ML-r²SCAN+rVV10 predicts that SrDyLi (112) (Pnma) has a work function of 3.00 eV.

ML-DFT (r2SCAN) gives Y5Co2Rh (I4/mcm) a predicted band gap of 0.00 eV.

ML-DFT (r2SCAN) gives SiNbO₄F (Cc) an electronic permittivity by r2SCAN of 3.54.

ML-r²SCAN+rVV10 gives Xe(110) [Fm3̄m] on top of TiS₃(001) [P2₁/m] (remark: this method failed a lab check) a work of separation of 0.17 J/m².

ML-DFT (r2SCAN) predicts that LuSe₂ (P6₃/mmc) has a bulk modulus of 24.2 GPa.

ML-DFT (r2SCAN) predicts that Li₂BeSiS₄ (I4̄) has a shear modulus of 29.1 GPa.

ML-DFT (r2SCAN) predicts that Ni₅BeGa₂ (I4/mcm) has a predicted band gap of 0.00 eV.

ML-r²SCAN+rVV10 predicts that amorphous Si62C29H9 at 2.291 g/cm³ (remark: a learned potential made the glass) has a Young's modulus of 136 GPa.

ML-DFT (r2SCAN) gives Rh₂Sb deposited on AlSb(001) an interface energy of 0.00 J/m².

ML-r²SCAN+rVV10 gives amorphous Sn₀.₄₉Ga₀.₁₈In₀.₁₈Mg₀.₁₅Ox (remark: a learned potential made the glass) a formation energy of -1.94 eV/atom.

ML-r²SCAN+rVV10 gives CrTeBr₂ (001) (P1̄) an ionization energy of 5.87 eV.

ML-DFT (r2SCAN) gives La3Y3MnTe2 (Fmm2) an energy of formation of -0.76 eV/atom.

ML-DFT (r2SCAN) predicts that CaV₂O₆ (C2/m) has a mean electron mass of 4.7 m_e.

ML-hybrid DFT (HSE06) gives Rb8OBr3Cl3 (R3m) a predicted band gap of 2.73 eV.

ML-r²SCAN+rVV10 gives Na₃ScBr₆ (P3̄1c) a shear modulus of 8.8 GPa.

ML-DFT (r2SCAN) predicts that Mg₂Pt₃Ge₂ (R3m) has an energy of formation of -0.64 eV/atom.

ML-DFT (r2SCAN) predicts that amorphous Si-Y-La-O-N (cation ratio Si:Y:La = 47:37:16, N/(N+O) = 0.36) (remark: a learned potential made the glass) has a formation energy of -2.69 eV/atom.

ML-r²SCAN with HSE06's shift predicts that amorphous Ta₀.₅₁Hf₀.₂₄Y₀.₁₄La₀.₁₁Ox (remark: a learned potential made the glass; this method failed a lab check) has a predicted Tauc gap of 4.91 eV.

ML-r²SCAN+U gives BaCr₉GaFe₂O₁₉ (P2₁/c) a predicted band gap of 1.81 eV.

ML-r²SCAN+rVV10 gives the Rh–Mn antisite pair in Mn₂RhS₄ (P4₁22) (charge: 0) an energy to exchange two nearby atoms of 0.31 eV.

ML-hybrid DFT (HSE06) gives K₂Pt(CN)₄Na₂ (P2₁/c) a predicted band gap of 3.13 eV.

ML-hybrid DFT (HSE06) predicts that KSb₂(PO₄)(SO₄)₂ (011) (P1̄) (from the bulk band edges) has an ionization energy of 7.56 eV.

ML-r²SCAN+rVV10 predicts that amorphous Ge–Te–S (51 at.% Ge, 21 at.% Te and 28 at.% S) (remark: a learned potential made the glass) has a formation energy of -0.05 eV/atom.

ML-DFT (r2SCAN) predicts that MgCdFe4S8 (Pmmm) has a shear modulus of 21.9 GPa.

ML-DFT (r2SCAN) predicts that the N–Co antisite pair in Co₂N (P4₂/mnm) (charge: 0) has an energy to exchange two nearby atoms of 5.64 eV.

ML-DFT (r2SCAN) gives Th₂AsSe (I4₁/amd) a shear modulus of 42.8 GPa.

ML-DFT (r2SCAN) predicts that Ca₆InO₈ (Fm3̄m) (remark: without LO-TO splitting) has a top optical phonon of 498 cm-1.

ML-DFT-PBEsol predicts that AgAu₈As (P3̄1m) has a shear modulus of 20.0 GPa.

ML-DFT (r2SCAN) predicts that BaMgAu₂Zn (118) (I4̄m2) has a surface energy of 0.72 J/m2.

ML-DFT (r2SCAN) predicts that Ba4PdAu3 (Pmm2) has a plasma frequency of 3.60 eV.

ML-r²SCAN+U predicts that Li2TlOF5 (Cc) has an energy of formation of -2.21 eV/atom.

an ML model of the study of adsorption in HSE06+D4 (starting from r²SCAN's structures) gives Al₂TeS₄ (100) (I4/m) an adsorption energy of S by HSE06+D4 of 0.64 eV.